Machine-learning estimates, not calculations

When monoclinic Pd<sub>7</sub>Se<sub>2</sub>(001) deposited on body-centered cubic Li(110) is calculated with ML-estimated r²SCAN+rVV10, the ideal work of separation is 2.73 J/m².
We ran ML-estimated r²SCAN+rVV10 on I4/mcm Ni2B(101) on Fd-3m Ge(111) (remark: this method failed a lab check: work of separation) and found that its ideal work of separation is 2.73 J/m².